Crystal	Symmetry	Case	Method	Formation energy [eV]
Zn2CuSnPd3	Fd-3m	neutral Sn vacancy, Sn-rich	ML-DFT-r2SCAN	1.4
NpZrHf2	R-3m	neutral Hf vacancy, Hf-rich	ML-DFT-r2SCAN	2.5
nickel(II) sulfide	P6₃/mmc	neutral nickel vacancy, nickel-rich environment	ML-DFT-r2SCAN	1.3
Ag5Bi2Ga	Pbam	neutral Ga vacancy, Ga-rich	ML-DFT-r2SCAN	0.3